| Compound | Space group | Theory | Mean electron effective mass [m_e] |
|---|---|---|---|
| trigonal KLiPbCl6 | P312 | ML-r2SCAN+rVV10 | 1.40 |
| monoclinic K11Tl6Cl29 | C2/m | ML-r2SCAN+rVV10 | 0.85 |
| monoclinic ZrV2O6 | C2/c | ML-r2SCAN+U | 3.4 |
| Li10Bi4Cl2O19 | I213 | ML-DFT-r2SCAN | 1.06 |
| hexagonal Ga2AlAsSe3 | P63mc | ML-r2SCAN+rVV10 | 0.168 |
| monoclinic ZnGeO2 | Pc | ML-DFT-r2SCAN | 0.75 |
| MgZnNiCl6 | P-31c | ML-r2SCAN+U | 15.7 |
| triclinic HgBrF5 | P-1 | ML-r2SCAN+rVV10 | 1.16 |
| RbCsMoS4 | P21/m | ML-r2SCAN+rVV10 | 1.75 |
| monoclinic BiInAl2S6 | C2/c | ML-DFT-r2SCAN | 0.70 |
| CsGdTe2 | R-3m | ML-r2SCAN+rVV10 | 0.54 |
| triclinic C8H8Ca2O4 | P-1 | ML-r2SCAN+rVV10 | 3.7 |
| orthorhombic Ba2Co2AsP3O16 | Pmmn | ML-r2SCAN+U | 11.7 |
| monoclinic TlCuYO4 | C2/c | ML-DFT-r2SCAN | 0.56 |
| orthorhombic CoP2O6 | Amm2 | ML-r2SCAN+U | 31 |
| hexagonal BaRaGa4O8 | P6322 | ML-DFT-r2SCAN | 0.36 |
| orthorhombic La7AsO7S5 | Cmcm | ML-DFT-r2SCAN | 1.28 |
| monoclinic PtAuF6 | C2/c | ML-DFT-r2SCAN | 6.7 |
| trigonal SrCrReO6 | P312 | ML-r2SCAN+U+rVV10 | 2.61 |
| monoclinic Cs3B2P3 | P21/m | ML-r2SCAN+rVV10 | 1.29 |
| monoclinic Li3FeO3 | Pc | ML-r2SCAN+U | 28 |
| Bi2Mg8Te5 | P3m1 | ML-r2SCAN+rVV10 | 0.219 |
| trigonal YIn2Ag4BO8 | P-3m1 | ML-DFT-r2SCAN | 0.43 |
| monoclinic CsK2RbMn2Cl8 | C2/m | ML-r2SCAN+U+rVV10 | 0.52 |
| orthorhombic YMgPO2N2 | Pnma | ML-DFT-r2SCAN | 0.76 |
| Cs2NaCuCl6 | Fm-3m | ML-r2SCAN+rVV10 | 1.71 |
| monoclinic CsCaDySe3 | P21/c | ML-DFT-r2SCAN | 0.55 |
| orthorhombic AgTaO(SO3)2 | Cmcm | ML-r2SCAN+rVV10 | 1.68 |
| orthorhombic NaBeB3S4O2 | C2221 | ML-DFT-r2SCAN | 0.80 |
| C15H19NO2 | P-1 | ML-r2SCAN+rVV10 | 7.0 |
| Ba(AsF6)2 | P1 | ML-r2SCAN+rVV10 | 0.95 |
| monoclinic C2H6P2S6 | P21/c | ML-DFT-r2SCAN | 1.66 |